# Predictions of a model fitted to DFT for known or invented materials (not simulated directly)

crystal & symmetry & system & functional & remark & result \\
\hline
BaCu(SeO4)2 & Imm2 & - & ML-r²SCAN & - & CBM effective mass 14.4 m₀ \\
Pm-3m ScPt3(111) on R-3c In2O3(0001) & - & - & ML-r2SCAN+rVV10 & this method failed a lab check & ideal work of separation 1.90 J m-2 \\
tetragonal Al$_{4}$Ni$_{15}$V(115) surface & P4/mmm & - & ML-r²SCAN & - & O adsorption energy (r2SCAN) -1.21 eV \\
CdGaAsS & R3m & neutral Cd vacancy, Cd-rich & ML-r²SCAN & - & formation energy 2.79 eV \\